Surrogate-model predictions (not simulated directly)

Task: estimate the ML-HSE06 + SOC result for the In<sub>0.4375</sub>Ga<sub>0.5625</sub>As<sub>0.75</sub>P<sub>0.25</sub>/indium arsenide interface, strained to GaSb (001) (remark: this method failed a lab check).
Answer: ΔE<sub>c</sub> (InAs relative to In<sub>0.4375</sub>Ga<sub>0.5625</sub>As<sub>0.75</sub>P<sub>0.25</sub>) -0.20 eV

Task: estimate the ML-r²SCAN result for Pt<sub>3</sub>Ni<sub>2</sub>Ga<sub>30</sub>Ho<sub>10</sub> (space group I4mm, No. 107).
Answer: bulk modulus 95 GPa

Q: What does ML-r²SCAN give for V solute in Pd at 800 K?
A: The free energy change per solute atom on segregation from the bulk to grain boundaries is -0.07 eV.

Q: What does ML-r²SCAN+rVV10 give for CoPt(001) (P4/mmm) deposited on silicon nitride (10-10) (P6<sub>3</sub>/m) (remark: this method failed a lab check)?
A: The work of separation (WoS) is 2.99 J m⁻².